Surrogate-model predictions

At the ML-HSE06 hybrid DFT level, the B-Ba pair (B_{Hf}–Ba_{Hf}) in monoclinic HfO2 (remark: shallow levels aren't counted) shows a (0/-) defect level above the top of the valence band of 0.9 eV.

According to ML-predicted HSE06 hybrid DFT, the As-Se pair (As_{Si}–Se_{C}) in 4H-CSi (remark: shallow levels aren't counted) has a (3+/2+) defect level above the top of the valence band of 1.38 eV.